## CuBe3O4 (space group I-42m, No. 121)
ML-r2SCAN+U shifted to the HSE06 gap results
n(E ⊥ c) at 589 nm: 1.9

## BaB2O3(OH)2 (space group P2/c, No. 13)
ML-DFT (r2SCAN) results
longitudinal elastic wave velocity (vl): 5.9 km/s